These calculated values have been blurred a little, so none is exact

approximate HSE06 hybrid DFT predicts that a Si_Hf-Lu_Hf pair in monoclinic HfO2 (remark: some electrons of Lu_Hf–Si_Hf(-2) may be the host's own) has a pair binding energy (energy released on pairing) for Lu_Hf (q = -1) + Si_Hf (q = -1) ⇌ (Lu_Hf–Si_Hf) (q = -2) of -0.12 eV.